These calculated values have been blurred a little, so none is exact

Formula, Symmetry, Case, Theory, Remark, Result
monoclinic HfO2, -, -5 state of Hf-site Sc with an adjacent Hf vacancy, approximate r2SCAN, "The guest and the vacancy have formal charges of one sign, so they may repel, and be kept together only by the definition", migration barrier (along [0 0 1]) 2.43 eV
monoclinic Ga2O3, -, nearest-neighbor pair of a gallium vacancy and aluminum in place of one gallium atom, approximate HSE06, Al_Ga–v_Ga can rearrange into a lower defect; v_Ga can rearrange into a lower defect, defect-pair binding energy for Al_Ga(0) + v_Ga(0) → Al_Ga–v_Ga(0) 0.2 eV
quartz (SiO2), P3221, S_O-F_i complex, approximate HSE06, -, ε(0/-1) above the valence band maximum 3.56 eV
4H-SiC, P63mc, O on C's site next to a vacancy of Si, approximate HSE06, -, position of the +1/0 level above the VBM 0.91 eV
α-Al2O3, -, missing oxygen atom, approximate HSE06, -, charge transition level (+1/0) below the conduction band minimum 3.81 eV
InGaZnO4, P2/m, "hydrogen interstitial next to an extra, interstitial hydrogen atom, an ordered alloy", approximate HSE06, -, binding energy in the neutral charge state -0.2 eV
zinc-blende SiGe, F-43m, "B on Si's site next to Sn on Ge's site, an ordered alloy", approximate HSE06, B_Si–Sn_Ge(-1) can rearrange into a lower defect; B_Si(-1) can rearrange into a lower defect; Sn_Ge(0) can rearrange into a lower defect, binding energy evaluated at mid-gap 0.07 eV
diamond cubic Si, -, Bi on Si's site next to P on Si's site, approximate HSE06, -, position of the +2/+1 level above the VBM 0.9 eV
wurtzite ZnO, -, sulfur atom occupying an oxygen site paired with the zinc vacancy, approximate HSE06, S_O–v_Zn can rearrange into a lower defect, distance of the 0/-2 level below the conduction band 0.37 eV
zinc-blende InP, -, C-on-P substitution directly beside one Mg atom in place of a host In atom, approximate HSE06, the host may rearrange around C_P–Mg_In(+2), fixed-charge binding energy (q = +2) -0.09 eV
HfSiO4, I41/amd, nearest-neighbor pair of a Ti atom occupying a Hf site and Al on the Si site, approximate HSE06, -, -1/-2 level relative to the VBM 4.29 eV
ZrSiO4, I41/amd, Y substituting for Zr paired with Y in place of one Zr atom, approximate HSE06, -, reaction energy gain for Y_Zr(-1) + Y_Zr(0) → Y_Zr–Y_Zr(-1) -0.43 eV
C, Fd-3m, "migration of interstitial Zn, diamond-cubic, charge 0", approximate HSE06, "At the lowest form the closed shell isn't the lowest electronic state; In r2SCAN, at the lowest form, the triplet lies only -0.04 eV from the closed shell before it relaxes, and no path was calculated in it", migration barrier (along [1 0 -1]) 2.19 eV
diamond-cubic Ge, Fd-3m, nearest-neighbor pair of S in place of one Ge atom and Al at a Ge site, approximate HSE06, -, stabilization energy of the pair in Al_Ge(-1) + S_Ge(+2) → Al_Ge–S_Ge(+1) 0.95 eV
wurtzite GaN, P63mc, Al on Ga's site next to Fe on Ga's site, approximate HSE06, -, binding energy (positive if they attract) (Al_Ga(0) + Fe_Ga(-1) → Al_Ga–Fe_Ga(-1)) 0.4 eV
GeO2, -, "vacancy-assisted Nb on Ge sites (with V_Ge) [-3], rutile", approximate r2SCAN, -, migration barrier (along [0 0 1]) 4.54 eV